Estimated by a model fitted to DFT

S on the N site beside Re on the Al site in w-AlN was studied in surrogate HSE06, where its binding energy when E_F lies at the valence band's top equals -1.79 eV. Within estimated HSE06, substitutional In on the Hf sublattice paired with a Ta atom occupying a Hf site in HfO2 (Pca21) (remark: shallow levels aren't counted) is found to have an energy of the +2/+1 transition below the conduction band bottom of 5.75 eV.